Estimated by a model fitted to DFT

Crystal	Functional	Remark	Work of separation [J/m²]
Pmmn Cu3Ge(100) on Pnma YAlO3(110)	ML-predicted r²SCAN+rVV10	this method failed a lab check: work of separation	0.9
Cr5B3(001) (I4/mcm)/YH2(110) (Fm-3m) junction	ML-predicted r²SCAN+rVV10	-	2.4
NiB(010) (Cmcm)/Ba2PbO4(001) (I4/mmm) junction	ML-predicted r²SCAN+rVV10	this method failed a lab check: work of separation	1.2
MoO3(100) (Pnma)/Sb2S3(100) (Pnma) junction	ML-predicted r²SCAN+rVV10	-	0.2
BN(110) (F-43m)/BaSnF6(10-10) (R-3) junction	ML-predicted r²SCAN+rVV10	-	0.9
Ir(111)/TiSi-ended Ti5Si3(0001) interface	ML-predicted r²SCAN+rVV10	this method has passed no lab check, and failed one on pairs that react	5.2
Fm-3m Cs2SnCl6(110) on Pbcn Rh2O3(010)	ML-predicted r²SCAN+rVV10	-	0.6
Nd2O3(0001) (P-3m1)/ScCl3(0001) (R-3) junction	ML-predicted r²SCAN+rVV10	-	0.3
TiO(201) (C2/m)/Na(110) (Im-3m) junction	ML-predicted r²SCAN+rVV10	-	0.9
Hf(10-10) (P63/mmc)/Cu(110) (Fm-3m) junction	ML-predicted r²SCAN+rVV10	-	3.6
Ir2P(100) (Fm-3m)/TaNi2(110) (I4/mmm) junction	ML-predicted r²SCAN+rVV10	-	5.6
BaSiO3(001) (P212121)/LiCoO2(10-14) (R-3m) junction	ML-predicted r²SCAN+rVV10	-	1
BaF2(111) (Fm-3m)/SrH2(001) (Pnma) junction	ML-predicted r²SCAN+rVV10	-	0.5
TiW(110) (Fd-3m) [bcc (110)]/YF3(010) (Pnma) junction	ML-predicted r²SCAN+rVV10	this method failed a lab check: work of separation	1
I4/m Nb5Se4(100) on P63/mmc Ti(10-11)	ML-predicted r²SCAN+rVV10	-	2.1
PdSb2(111) (Pa-3)/PtSn2(111) (Fm-3m) junction	ML-predicted r²SCAN+rVV10	-	2
I4/mmm Pr2O2Te(101) on Fm-3m Rb2O(111)	ML-predicted r²SCAN+rVV10	-	0.9
CsAu(110) (Pm-3m)/Mg3Nb6O11(11-20) (P-3m1) junction	ML-predicted r²SCAN+rVV10	-	1.4
P4/mmm TiAlN2(001) [rock salt (100)] on P21/c TlAsS2(001)	ML-predicted r²SCAN+rVV10	this method failed a lab check: work of separation	1.4
Hf5Te4(110) (I4/m)/Sr2TiO4(001) (I4/mmm) junction	ML-predicted r²SCAN+rVV10	this method failed a lab check: work of separation	1.1
Ni3Ge(111) (Pm-3m)/IrSi(101) (Pnma) junction	ML-predicted r²SCAN+rVV10	-	3.6
Ti3O(0001) (P-31c)/Bi2Te3(0001) (R-3m) junction	ML-predicted r²SCAN+rVV10	this method failed a lab check: work of separation	2.2
YSi2(001) (I41/amd)/CaTiO3(010) (Pnma) junction	ML-predicted r²SCAN+rVV10	this method failed a lab check: work of separation	1.3
HoTe(100) (Fm-3m)/LiGa(111) (Fd-3m) junction	ML-predicted r²SCAN+rVV10	-	0.8
La(111)/V-ended V3Si(001) interface	ML-predicted r²SCAN+rVV10	this method has passed no lab check, and failed one on pairs that react	2.9
Sr(001)/Ta2Si(112) interface	ML-predicted r²SCAN+rVV10	this method has passed no lab check, and failed one on pairs that react	1.8
K(100) (Im-3m)/Ta2Se(001) (P4/nmm) junction	ML-predicted r²SCAN+rVV10	-	0.6
I4/mmm NbPd3(112) on C2/m TaSb2(20-1)	ML-predicted r²SCAN+rVV10	-	2.6
Ag(001)/GaN(11−20) interface	ML-predicted r²SCAN+rVV10	this method failed its lab check	1.2
ZrTe2(0001) (P-3m1)/Pt(111) (Fm-3m) junction	ML-predicted r²SCAN+rVV10	-	1.3
Pt2Si(100) (I4/mmm)/CaCd2Sb2(0001) (P-3m1) junction	ML-predicted r²SCAN+rVV10	this method failed a lab check: work of separation	1.5
Fm-3m Ag(111) on Pm-3m ScRh3(111)	ML-predicted r²SCAN+rVV10	-	3